Q: What does ML-r2SCAN+rVV10 with HSE06 band edges give for the lead selenide (111)/Ag2BaGeS4(100) interface?
A: The valence band offset Ev(PbSe) − Ev(Ag2BaGeS4) is 1.06 eV.

Q: What does ML-r2SCAN+rVV10 with HSE06 band edges give for the AlGaAs2(001) [zincblende (100)]/cadmium diphosphide (100) interface?
A: The valence band offset Ev(AlGaAs2) − Ev(CdP2) is 0.35 eV.

Task: estimate the ML-r2SCAN+rVV10 with HSE06 band edges result for the iron diphosphide (010)/lithium cobalt oxide (0001) interface.
Answer: valence band offset Ev(FeP2) − Ev(LiCoO2) 0.40 eV

Task: estimate the ML-r2SCAN+rVV10 with HSE06 band edges result for the magnesium silicide (111)/Ba2ZnN2(101) interface.
Answer: valence band offset Ev(Mg2Si) − Ev(Ba2ZnN2) 1.18 eV

Task: estimate the ML-r2SCAN+rVV10 with HSE06 band edges result for the cubic gallium nitride (110)/magnesium titanate (10-14) interface.
Answer: valence band offset Ev(GaN) − Ev(MgTiO3) 2.05 eV

Q: What does ML-r2SCAN+rVV10 with HSE06 band edges give for the Rb2Se3(110)/copper tantalum sulfide (110) interface?
A: The valence band offset Ev(Rb2Se3) − Ev(Cu3TaS4) is 0.24 eV.

Q: What does ML-r2SCAN+rVV10 with HSE06 band edges give for the potassium fluoride (100)/tin dioxide (110) interface, coincidence cell 2?
A: The valence band offset Ev(KF) − Ev(SnO2) is -1.23 eV.

Task: estimate the ML-r2SCAN+rVV10 with HSE06 band edges result for the MgPdF6(0001)/boron(01-12) interface.
Answer: valence band offset Ev(MgPdF6) − Ev(B) -3.07 eV

Q: What does ML-r2SCAN+rVV10 with HSE06 band edges give for the molybdenum diselenide (0001)/perovskite calcium stannate (010) interface?
A: The valence band offset Ev(MoSe2) − Ev(CaSnO3) is 1.61 eV.

Q: What does ML-r2SCAN+rVV10 with HSE06 band edges give for the Ba2ZrO4(001)/potassium hexachlorostannate (100) interface, coincidence cell 2?
A: The valence band offset Ev(Ba2ZrO4) − Ev(K2SnCl6) is 2.05 eV.

Q: What does ML-r2SCAN+rVV10 with HSE06 band edges give for the RbSmSe2(10-14)/molybdenum diselenide (0001) interface (remark: 4f levels left out)?
A: The valence band offset Ev(RbSmSe2) − Ev(MoSe2) is 0.25 eV.

Task: estimate the ML-r2SCAN+rVV10 with HSE06 band edges result for the BaZrN2(001)/Ba2ZnO3(001) interface.
Answer: valence band offset Ev(BaZrN2) − Ev(Ba2ZnO3) 2.12 eV

Task: estimate the ML-r2SCAN+rVV10 with HSE06 band edges result for the xenon difluoride (101)/cobalt aluminate (110) interface.
Answer: valence band offset Ev(XeF2) − Ev(CoAl2O4) -1.06 eV

Task: estimate the ML-r2SCAN+rVV10 with HSE06 band edges result for the lead sulfide (111)/iron diselenide (001) interface.
Answer: valence band offset Ev(PbS) − Ev(FeSe2) 0.58 eV

Q: What does ML-r2SCAN+rVV10 with HSE06 band edges give for I4mm Pb2ZrTiO6(110) [perovskite (100)] on Fm-3m NaBr(100), fit 2?
A: The valence band offset Ev(Pb2ZrTiO6) − Ev(NaBr) is 0.25 eV.

Task: estimate the ML-r2SCAN+rVV10 with HSE06 band edges result for the scandium fluoride (110)/OsAl2(001) interface.
Answer: valence band offset Ev(ScF3) − Ev(OsAl2) -6.36 eV